Formula; Space group; System; Method; Remark; Formation energy E_f of the defect with charge -1 for a Fermi level at the top of the valence band [eV]
orthorhombic Ti2Al2Ca2O9; Pbcn; tantalum replacing titanium, at the allowed chemical potentials that minimize its formation energy; ML-r²SCAN with HSE06 band edges; further charges may be stable; 6.17
BaIn2O4; P21/c; interstitial H, in the growth that favours it most; ML-r²SCAN with HSE06 band edges; further charges may be stable; 4.33
AgZn3InS5; P1; Mg on In's site, in the growth that favours it most; ML-r²SCAN with HSE06 band edges; further charges may be stable; 1.37
tetragonal HAuCdSiTe4; I-4; vacancy on the hydrogen sublattice, at the allowed chemical potentials that minimize its formation energy; ML-r²SCAN+rVV10 with HSE06 band edges; further charges may be stable; 1.60
CaBi2O4; C2/c; interstitial H, in the growth that favours it most; ML-r²SCAN with HSE06 band edges; further charges may be stable; 4.41
Ba2RhTaO6; I4/m; W on Ta's site, in the growth that favours it most; ML-r²SCAN with HSE06 band edges; further charges may be stable; 4.09
orthorhombic ScGa2N3; Imm2; vacancy on the scandium sublattice, at the allowed chemical potentials that minimize its formation energy; ML-r²SCAN with HSE06 band edges; further charges may be stable; 7.95
MgSiTe3; P-31m; C on Te's site, in the growth that favours it most; ML-r²SCAN+rVV10 with HSE06 band edges; further charges may be stable; 4.56